crystal; symmetry; system; method; result
NiCoSi4; #166; (10-14) surface; an ML model of the study of adsorption in HSE06 (starting from r²SCAN's structures); adsorption energy of CH3 by HSE06 0.19 eV
BaCa3Sn4O12; Pm; -; ML-r²SCAN; shear modulus 86 GPa